# Estimates from a network trained on simulations (not simulated directly)

CoWP2 (space group P6_3/mmc) / ML-PBEsol + spin-orbit coupling / phonon-limited resistivity at 300 K: 26.7 μΩ cm
ZrSb2 (space group P6_222) / ML-r²SCAN / phonon-limited resistivity at 300 K: 54 μΩ cm
Pt4Ho (space group Imma) / ML-r²SCAN / phonon-limited resistivity at 300 K: 26.0 μΩ cm
Ni2In6MgCa4Ge5 (space group Pmm2) / ML-PBEsol / phonon-limited resistivity at 300 K: 34.7 μΩ cm
ordered YIn0.5Ga4.5 (space group P4/mmm) / ML-r²SCAN / phonon-limited resistivity at 300 K: 23.3 μΩ cm
Ca3Sr8 (space group P2/m) / ML-PBEsol + spin-orbit coupling / phonon-limited resistivity at 300 K: 42.7 μΩ cm
Pd7BiP2 (space group I4/mmm) / ML-r²SCAN / phonon-limited resistivity at 300 K: 32.4 μΩ cm
CoLaSb (space group Pnma) / ML-PBEsol / phonon-limited resistivity at 300 K: 178 μΩ cm
Cr4V2ZrSm2Sr6C3 (space group Cm) / ML-r²SCAN / phonon-limited resistivity at 300 K: 85 μΩ cm
BiTeS4 (space group P2/m) / ML-r²SCAN / phonon-limited resistivity at 300 K: 110 μΩ cm
Hf2Zr2C3 (space group C2/m) / ML-r²SCAN / phonon-limited resistivity at 300 K: 20.4 μΩ cm
Ga6Au2Pd (space group Immm) / ML-PBEsol / phonon-limited resistivity at 300 K: 11.1 μΩ cm
Bi2Cu6Co4Al3Sc5 (space group P-1) / ML-r²SCAN / phonon-limited resistivity at 300 K: 69 μΩ cm
CrRh2Sb (space group I4/mmm) / ML-r²SCAN / phonon-limited resistivity at 300 K: 43.9 μΩ cm
ordered Mg0.5Zn0.5Cu (space group P6_3/mmc) / ML-r²SCAN / phonon-limited resistivity at 300 K: 5.9 μΩ cm
Sc3Mg4Y3B4 (space group P-3m1) / ML-r²SCAN / phonon-limited resistivity at 300 K: 47 μΩ cm
YVP4 (space group P6/mmm) / ML-r²SCAN / phonon-limited resistivity at 300 K: 48 μΩ cm
ZrMn2NbAl2 (space group Imma) / ML-r²SCAN / phonon-limited resistivity at 300 K: 72 μΩ cm
Ga3RuNb2 (space group P6_3/mmc) / ML-r²SCAN / phonon-limited resistivity at 300 K: 61 μΩ cm
Al7Si (space group I4/mmm) / ML-r²SCAN / phonon-limited resistivity at 300 K: 4.57 μΩ cm
Ir2BaGe2 (space group I4/mmm) / ML-PBEsol + spin-orbit coupling / phonon-limited resistivity at 300 K: 24.2 μΩ cm
Rb2YO2 (space group P-3m1) / ML-r²SCAN / phonon-limited resistivity at 300 K: 8.1 μΩ cm
Rh3Pt2Ga3Mn6Mg4 (space group P-3m1) / ML-r²SCAN / phonon-limited resistivity at 300 K: 42.0 μΩ cm
Ca16In4Ga3Sn (space group P2/c) / ML-r²SCAN / phonon-limited resistivity at 300 K: 118 μΩ cm
Ga2Pt4Y (space group I4/mmm) / ML-r²SCAN / phonon-limited resistivity at 300 K: 16.0 μΩ cm
InY2La8 (space group C2/m) / ML-PBEsol + spin-orbit coupling / phonon-limited resistivity at 300 K: 165 μΩ cm
In3Ru2Rb (space group P6/mmm) / ML-r²SCAN / phonon-limited resistivity at 300 K: 51 μΩ cm
HfAl2B (space group I4/mmm) / ML-r²SCAN / phonon-limited resistivity at 300 K: 13.4 μΩ cm
YMn3Ni2 (space group Fd-3m) / ML-r²SCAN / phonon-limited resistivity at 300 K: 72 μΩ cm
TiZrN (space group P4/nmm) / ML-r²SCAN / phonon-limited resistivity at 300 K: 26.8 μΩ cm
SrPdZn2Ga (space group Imm2) / ML-r²SCAN / phonon-limited resistivity at 300 K: 21.7 μΩ cm
Zr12Si2CN9 (space group P1) / ML-r²SCAN / phonon-limited resistivity at 300 K: 65 μΩ cm